Estimated by a model fitted to DFT

cubic SrPd2 (111)/cubic SrTl (100)
functional: surrogate r²SCAN+rVV10
work of separation W_sep: 1.82 J/m²

interface between Co (0001) and Si-terminated CoSi (111) (FeSi structure)
functional: surrogate r²SCAN+rVV10
remark: this method has passed no lab check, and failed one on pairs that react
work of separation W_sep: 3.93 J/m²

orthorhombic Ag2O3 (010)/orthorhombic ZnGeN2 (010)
functional: surrogate r²SCAN+rVV10
work of separation W_sep: 2.43 J/m²

cubic TiRu (111)/GaSe (0001) [P-6m2]
functional: surrogate r²SCAN+rVV10
remark: this method failed a lab check: work of separation
work of separation W_sep: 1.53 J/m²

P21/c MoO2(010) on Fm-3m LaSb(100)
functional: surrogate r²SCAN+rVV10
work of separation W_sep: 1.24 J/m²

cubic Co2MnSn (100)/cubic NdSb (100)
functional: surrogate r²SCAN+rVV10
work of separation W_sep: 2.47 J/m²

rhombohedral Ni3S2 (21-31)/hexagonal Zr5Al3C (10-11)
functional: surrogate r²SCAN+rVV10
work of separation W_sep: 2.96 J/m²

cubic ZnTe (100)/cubic AlSb (110)
functional: surrogate r²SCAN+rVV10
work of separation W_sep: 0.73 J/m²

trigonal HfS2 (0001)/trigonal SiO2 (10-10)
functional: surrogate r²SCAN+rVV10
work of separation W_sep: 0.85 J/m²

tetragonal NbIr (100)/cubic Ge (100)
functional: surrogate r²SCAN+rVV10
remark: this method failed a lab check: work of separation
work of separation W_sep: 3.34 J/m²

rhombohedral BaTiF6 (11-20)/cubic SnTe (100)
functional: surrogate r²SCAN+rVV10
work of separation W_sep: 0.21 J/m²

Fm-3m LuN(100) on Pm-3m K3OI(100)
functional: surrogate r²SCAN+rVV10
work of separation W_sep: 0.91 J/m²

tetragonal Rb2CaH4 (001)/cubic PbTe (110)
functional: surrogate r²SCAN+rVV10
work of separation W_sep: 0.28 J/m²

cubic Co (100)/monoclinic MgGeO3 (110)
functional: surrogate r²SCAN+rVV10
remark: this method failed a lab check: work of separation
work of separation W_sep: 0.76 J/m²

orthorhombic SrSn (010)/monoclinic NbAs2 (20-1)
functional: surrogate r²SCAN+rVV10
work of separation W_sep: 1.33 J/m²

cubic Ta (110)/rhombohedral Ba2PCl (10-14)
functional: surrogate r²SCAN+rVV10
remark: this method failed a lab check: work of separation
work of separation W_sep: 1.44 J/m²